# ML estimates for materials that may not exist

[ML-r²SCAN+rVV10] KPbSbS4 in Pnma: m_e* = 0.76 mₑ
[ML-r²SCAN+rVV10] Ga2Al4Sb3As3 in C2: m_e* = 0.234 mₑ
[ML-r²SCAN] Cs2K4RbTl2F24 in P-1: m_e* = 25.0 mₑ
[ML-r²SCAN] Fe4SbPO11 in R3: m_e* = 9.8 mₑ